Estimates, from a fitted model

For each compound: ML-estimated thermal conductivity [W/(m K)]; ML-estimated bulk modulus [gigapascals]; ML-estimated mean atomic volume [Å³]
tetragonal Cd(FeTe₂)₂ (space group I-4): 2.2 30.6 28
erbium orthoniobate: 2.9 180 12.2
Ba₂Zn(PO₄)₂: 1.7 68 14.9
intermetallic SrMg₂Bi₂: 3.8 36.5 32
zinc magnesium chromium telluride ZnMgCr₄Te₈: 1.8 56 26
PbSe3: 0.9 27.8 27
Zn0.98Cd0.02P2: 7.6 63 20
ScO3Sb2: 24 76 16.8